ML-r2SCAN predicts that the (111) surface of Ba2CaMg3 (P4/mmm) has a work function of 2.68 eV.
ML-r2SCAN predicts that the (0001) surface of Ta2Ga8NiSbAs8 (P-3m1) has a work function of 4.97 eV.
ML-r2SCAN gives Ta7Mn14Al8Si2Ni4 (110) (P4/mmm) a work function of 4.40 eV.
ML-PBEsol predicts that In3Rh2Ca (11-21) (P6/mmm) has a work function of 4.07 eV.